Machine-learning estimates, not calculations

surrogate HSE06 hybrid DFT predicts that Ag at the Cu position paired with Mg at the Cu position in cuprite Cu$_{2}$O (remark: shallow levels aren't counted) has a transition level above valence band (0/-1) of 1.92 eV.

ML-estimated HSE06 hybrid DFT predicts that Ba at the Hf position paired with Ti at the Hf position in tetragonal HfSiO$_{4}$ (space group #141) has a binding energy (positive if they attract) (between neutral defects) of 0.67 eV.

estimated HSE06 hybrid DFT gives Ca at the Zr position paired with a vacancy on the Zr sublattice in monoclinic ordered Hf$_{0.5}$Zr$_{0.5}$O$_{2}$ (space group #7) (compositionally ordered alloy) a binding energy (positive if they attract) (Ca_Zr(-2) + v_Zr(0) → Ca_Zr–v_Zr(-2)) of 0.77 eV.

ML-HSE06 hybrid DFT gives a P substitutional paired with a Mn interstitial defect in Si a binding energy (positive if they attract) (P_Si(+1) + Mn_i(+1) → P_Si–Mn_i(+2)) of -0.32 eV.

ML-estimated HSE06 hybrid DFT gives Ca at the Hf position paired with a C interstitial defect in monoclinic HfO$_{2}$ a binding energy (positive if they attract) (Ca_Hf(-2) + C_i(-2) → Ca_Hf–C_i(-4)) of -0.54 eV.

ML-predicted HSE06 hybrid DFT gives a C-on-Si antisite paired with Sc at the Si position in beta-SiC (remark: shallow levels aren't counted) a transition level below conduction band (0/-1) of 1.26 eV.

estimated HSE06 hybrid DFT predicts that Nb on Mo's site next to interstitial vanadium (V, which isn't a vacancy) in 2H-MoS2 (space group P63/mmc) has a binding energy (positive if they attract) (Nb_Mo(-1) + vanadium_i(+2) → Nb_Mo–vanadium_i(+1)) of 0.96 eV.

ML-r2SCAN meta-GGA gives interstitial In (In$_{i}$) diffusion in zinc oxide ZnO (charge state +1) a migration barrier of 0.74 eV.

estimated HSE06 hybrid DFT gives a vacancy on the Ga sublattice paired with interstitial N in gallium nitride GaN (remark: shallow levels aren't counted) a transition level below conduction band (+1/0) of 2.12 eV.

surrogate HSE06 hybrid DFT predicts that La on Al's site next to Mn on Al's site in wurtzite AlN (space group P63mc) has a binding energy (positive if they attract) (La_Al(0) + Mn_Al(-1) → La_Al–Mn_Al(-1)) of 0.11 eV.

surrogate HSE06 hybrid DFT gives Mn at the Ge position paired with S at the O position in argutite (GeO$_{2}$) a binding energy (positive if they attract) (Mn_Ge(+1) + S_O(0) → Mn_Ge–S_O(+1)) of 0.52 eV.

ML-HSE06 hybrid DFT predicts that Te migration by the interstitial mechanism in GaP (space group F-43m) (zinc-blende, charge 0) has a migration barrier of 1.09 eV.

surrogate HSE06 hybrid DFT predicts that Ba at the Ti position paired with P at the O position in tetragonal SrTiO$_{3}$ (space group #140) (remark: shallow levels aren't counted) has a transition level below conduction band (+3/+1) of 1.43 eV.

ML-predicted r2SCAN meta-GGA gives interstitial C (C$_{i}$) diffusion in zircon-type ZrSiO$_{4}$ (charge state +4) a migration barrier of 1.89 eV.

ML-HSE06 hybrid DFT gives Be on Si's site next to interstitial Na in alpha-quartz SiO2 (space group P3221) (remark: shallow levels aren't counted) a transition level above valence band (+1/0) of 0.91 eV.

ML-predicted HSE06 hybrid DFT predicts that Mg at the Al position paired with Sc at the Al position in rhombohedral LaAlO$_{3}$ (remark: shallow levels aren't counted) has a transition level above valence band (+2/+1) of 0.14 eV.

surrogate HSE06 hybrid DFT gives interstitial Cl (Cl$_{i}$) diffusion in indium phosphide InP (charge state +3) a migration barrier of 1.75 eV.

estimated HSE06 hybrid DFT gives Ca at the Ce position paired with Sn at the Ce position in fluorite CeO$_{2}$ a binding energy (positive if they attract) (Ca_Ce(-2) + Sn_Ce(0) → Ca_Ce–Sn_Ce(-2)) of 0.25 eV.

ML-estimated HSE06 hybrid DFT gives As on O's site next to Li on Sc's site in cubic Sc2O3 (space group Ia-3) (remark: shallow levels aren't counted) a transition level above valence band (+5/+3) of 0.89 eV.

estimated HSE06 hybrid DFT predicts that a vacancy on the O sublattice paired with a vanadium interstitial defect in monoclinic Ga$_{2}$O$_{3}$ has a binding energy (positive if they attract) (v_O(+2) + vanadium_i(+3) → v_O–vanadium_i(+5)) of -1.46 eV.

estimated HSE06 hybrid DFT predicts that C on N's site next to interstitial vanadium (V, which isn't a vacancy) in Si2N2O (space group Cmc21) has a binding energy (positive if they attract) (C_N(-1) + vanadium_i(0) → C_N–vanadium_i(-1)) of 0.42 eV.

estimated HSE06 hybrid DFT predicts that a H interstitial defect paired with a Na interstitial defect in hexagonal BN (remark: shallow levels aren't counted) has a transition level above valence band (+2/0) of 1.62 eV.

ML-predicted HSE06 hybrid DFT gives C at the O position paired with Li at the Al position in sapphire (Al$_{2}$O$_{3}$) (remark: shallow levels aren't counted) a transition level above valence band (+1/0) of 3.27 eV.

ML-predicted HSE06 hybrid DFT gives Li at the Ca position paired with Mo at the Ca position in cubic calcium fluoride CaF$_{2}$ (space group #225) (remark: shallow levels aren't counted) a transition level above valence band (-2/-3) of 9.43 eV.

ML-predicted HSE06 hybrid DFT predicts that Mo on La's site next to a vacancy of O in hexagonal La2O3 (space group P-3m1) has a binding energy (positive if they attract) (Mo_La(-2) + v_O(0) → Mo_La–v_O(-2)) of 0.95 eV.

ML-estimated HSE06 hybrid DFT predicts that Mo at the Ga position paired with a F interstitial defect in gallium arsenide GaAs (remark: shallow levels aren't counted) has a transition level above valence band (0/-1) of 1.06 eV.

ML-predicted HSE06 hybrid DFT predicts that Li at the In position paired with Sc at the Ga position in monoclinic indium gallium zinc oxide InGaZnO$_{4}$ (space group #10) (compositionally ordered alloy) has a binding energy (positive if they attract) (Fermi level at the valence band's top) of 0.16 eV.

ML-predicted HSE06 hybrid DFT predicts that B at the Ge position paired with Sr at the Ge position in zinc-blende Si$_{0.5}$Ge$_{0.5}$ (space group #216) (compositionally ordered alloy) has a binding energy (positive if they attract) (B_Ge(-1) + Sr_Ge(+1) → B_Ge–Sr_Ge(0)) of 0.78 eV.

ML-r2SCAN meta-GGA predicts that Ga migration by the interstitial mechanism in ZnS (space group F-43m) (zinc-blende, charge +1) has a migration barrier of 1 eV.

ML-predicted r2SCAN meta-GGA predicts that vacancy-assisted diffusion of substitutional Ni on In sites in bixbyite In$_{2}$O$_{3}$ (charge state +4) has a migration barrier of 2.63 eV.

ML-estimated HSE06 hybrid DFT gives a Sn substitutional paired with a Na interstitial defect in cubic C (space group #227) a binding energy (positive if they attract) (Fermi level at the conduction band's bottom) of 0.46 eV.

ML-predicted HSE06 hybrid DFT predicts that La at the Ti position paired with Mo at the Ti position in rutile TiO$_{2}$ (remark: shallow levels aren't counted) has a transition level above valence band (+2/+1) of 0.37 eV.